Compound  Symmetry  Functional  F_vib(600 K) [meV per atom]
germanium(II) fluoride  C2/c, monoclinic  ML-DFT (r2SCAN)  -139